Estimates, from a fitted model

# ML-estimated band-gap energy [eV]; ML-estimated formation energy [eV per atom]; ML-estimated melting point [kelvin]; ML-estimated Debye temperature [kelvins]
NiCa2P0.2N1.8: 0.99 -0.9 1677 430
RbNdGeS4: 3.21 -1.5 1290 210
Cu1.92O0.9N0.1782P0.0018: 2.35 -0.43 1269 210
CeMg3P3: 0.89 -1.1 1667 390
Ga0.575Cu0.59Ge0.357Pb0.063S2: 2.38 -0.64 1163 300
ScClO: 5.73 -3.3 1757 360
La0.14In0.86As: 0.46 -0.44 1199 240
LaNdSeSO: 2.50 -3.0 1890 270
Fe2AuP3O12: 2.08 -2.0 1166 430
Mg2InSe4: 2.21 -1.1 1264 220
RbYbCl4: 3.85 -2.5 966 170
YGa3Sn3S12: 2.41 -0.9 1146 250
Ca2.94Mg0.06N2: 1.74 -0.9 1709 460
Si3AgGaS8: 3.28 -0.79 1058 280
EuH3K: 2.02 -0.53 932 280
CsIn0.168Tl0.672Cl3: 2.56 -1.6 701 130